Surrogate-model predictions for possibly hypothetical materials.

Task: estimate the ML-HSE06 on a learned potential's paths result for Te migration by the vacancy mechanism in Y2Te3 [Fddd] (charge: -2, path: the easiest).
Answer: barrier height for migration 1.70 eV

Q: What does ML-r2SCAN on a learned potential's paths give for Ti diffusion via vacancies in Ti8C5 [R-3m] (path: the easiest)?
A: The barrier height for migration is 3.52 eV.

Task: estimate the ML-r2SCAN on a learned potential's paths result for N diffusion via vacancies in gallium nitride [F-43m] (ion charge: -3, path: the easiest).
Answer: barrier height for migration 2.93 eV

Q: What does ML-r2SCAN on a learned potential's paths give for Ni migration by the interstitial mechanism in NiWO4 [I41/a] (charge: 2, path: the easiest)?
A: The barrier height for migration is 1.40 eV.

Task: estimate the ML-r2SCAN on a learned potential's paths result for Cl diffusion via vacancies in Ba2(ClO2)4·7H2O [C2/c] (ion charge: 2, path: the easiest).
Answer: barrier height for migration 1.00 eV

Q: What does ML-r2SCAN on a learned potential's paths give for Ag diffusion via vacancies in Ag3GaTe3SO13 [P-1] (ion charge: 1, path: the easiest)?
A: The barrier height for migration is 0.62 eV.

Task: estimate the ML-r2SCAN on a learned potential's paths result for Cu diffusion via vacancies in bcc copper (path: the easiest).
Answer: barrier height for migration 0.72 eV

Task: estimate the ML-HSE06 on a learned potential's paths result for interstitial S (S_i) diffusion in IrSbS [P2_13] (path: the easiest).
Answer: barrier height for migration 1.16 eV

Q: What does ML-r2SCAN on a learned potential's paths give for Ti diffusion via vacancies in Ti23La2SrBa5I14O4 [Amm2] (path: the easiest)?
A: The barrier height for migration is 1.65 eV.

Task: estimate the ML-r2SCAN on a learned potential's paths result for Al migration by the interstitial mechanism in SbAlP2 [I-42d] (charge: 3, path: the easiest).
Answer: barrier height for migration 0.84 eV

Q: What does ML-r2SCAN on a learned potential's paths give for interstitial H (H_i) diffusion in C26H32N2O13 [C2] (ion charge: 1, path: the easiest)?
A: The barrier height for migration is 0.57 eV.

Q: What does ML-r2SCAN on a learned potential's paths give for Mo migration by the vacancy mechanism in Mo2Ni3Ge [R-3m] (path: the easiest)?
A: The barrier height for migration is 2.41 eV.

Task: estimate the ML-HSE06 on a learned potential's paths result for La diffusion via vacancies in RhNiLa2O6 [P2_1/c] (ion charge: 2, path: the easiest).
Answer: barrier height for migration 2.45 eV

Task: estimate the ML-r2SCAN+rVV10 on a learned potential's paths result for Cs diffusion via vacancies in VMnCs2O4 [Fddd] (ion charge: 1, path: the easiest).
Answer: barrier height for migration 0.61 eV

Q: What does ML-r2SCAN on a learned potential's paths give for Ti diffusion via vacancies in TiPb3O5 [P2_1/m] (ion charge: 2, path: the easiest)?
A: The barrier height for migration is 1.79 eV.

Q: What does ML-r2SCAN on a learned potential's paths give for Sr diffusion via vacancies in GaCu2Sr [Fm-3m] (path: the easiest)?
A: The barrier height for migration is 0.33 eV.

Q: What does ML-r2SCAN on a learned potential's paths give for interstitial Mg (Mg_i) diffusion in InMg2CuSe4 [I-42m] (ion charge: 1, path: the easiest)?
A: The barrier height for migration is 0.79 eV.

Q: What does ML-r2SCAN on a learned potential's paths give for B migration by the vacancy mechanism in Co3B2 [Cmc21] (path: the easiest)?
A: The barrier height for migration is 0.90 eV.

Q: What does ML-HSE06 on a learned potential's paths give for interstitial Y (Y_i) diffusion in MoY2O6 [P2_1/c] (ion charge: 3, path: the easiest)?
A: The barrier height for migration is 1.30 eV.

Q: What does ML-r2SCAN on a learned potential's paths give for interstitial O (O_i) diffusion in Cu3Ca2Si2I4O7 [I-4] (ion charge: -2, path: the easiest)?
A: The barrier height for migration is 0.71 eV.

Q: What does ML-HSE06 on a learned potential's paths give for La diffusion via vacancies in La2Rb8Ge4O15 [P4_1] (ion charge: 3, path: the easiest)?
A: The barrier height for migration is 1.99 eV.

Task: estimate the ML-r2SCAN on a learned potential's paths result for Mn diffusion via vacancies in Mn3Si4 [I4/mmm] (path: the easiest).
Answer: barrier height for migration 2.01 eV

Q: What does ML-HSE06 on a learned potential's paths give for Au diffusion via vacancies in AuK2As [Cmcm] (ion charge: 1, path: the easiest)?
A: The barrier height for migration is 1.02 eV.

Q: What does ML-r2SCAN on a learned potential's paths give for interstitial Au (Au_i) diffusion in AuFe2ScC2 [P6_3/mmc] (path: the easiest)?
A: The barrier height for migration is 0.47 eV.